Properties predicted by machine learning for real and hypothetical materials (not calculations)

When the crystalline Mo3TiN4–a-ZrO2 interface is calculated with ML-r2SCAN (remark: a learned potential made the glass; this method failed a lab check), the effective work function is 3.80 eV.
We ran ML-r2SCAN on the Co3Au–a-Al2O3 interface (remark: a learned potential made the glass; this method failed a lab check) and found that its effective work function is 4.63 eV.